According to ML-r2SCAN with HSE06 band edges, the Sn self-interstitial in Zn2SnS4 (space group P4122, no. 91) (in the growth that favours it most) (remark: further charges may be stable) has a defect formation energy ΔHD,q (q = +1, EF = EV) of 1.13 eV.